compound	space group	system	functional	remark	result
Zr21Ag3Sn21Ir16W3	P-62m, hexagonal	-	ML-r2SCAN	-	formation enthalpy -0.67 eV/atom
melt-quenched amorphous Si18.8B13.8Al3.6O63.8	-	-	ML-r2SCAN with HSE06's shift	a learned potential made the glass; this method failed a lab check	predicted optical band gap E_g from the Tauc plot 7.77 eV
melt-quenched amorphous Si22.2La17.4O40.5N19.9	-	-	ML-HSE06	a learned potential made the glass	predicted band gap including tail states 4.23 eV
CdAl4As4Se	R3m, rhombohedral	Ti substituting for Al	ML-HSE06	further charges may be stable	(0/−) charge transition level above the VBM 1.73 eV
MgCrF5	C2/c, monoclinic	-	ML-r2SCAN+U+rVV10	-	predicted energy gap 3.17 eV
amorphous SiO2/HfO2 with an oxide layer of 75% Bi and 25% Sr	-	-	ML-r2SCAN	a learned potential made the glass; this method failed a lab check; the HfO2 is largely crystalline	threshold voltage shift ΔV_th -0.902 V
amorphous cobalt-yttrium-hafnium (82 at.% Co, 12 at.% Y and 6 at.% Hf)	-	-	ML-r2SCAN	a learned potential made the glass; the modulus is about 15% above a fully relaxed glass's	elastic modulus (E) 116 GPa
titanium ditelluride/monolayer MoSSe (Se side down)	-	-	ML-r2SCAN+rVV10 with HSE06 band edges	this method failed a lab check	n-type Schottky barrier 1.32 eV